Surrogate-model predictions (not simulated directly).

Sn3Te2S [#123] by ML-PBEsol -> bulk modulus K 52 GPa
YHfTaO6 [#176], temperature: 300 by ML-r2SCAN -> isotopically pure average lattice thermal conductivity at room temperature (r2SCAN, BTE) 5.8 W/m·K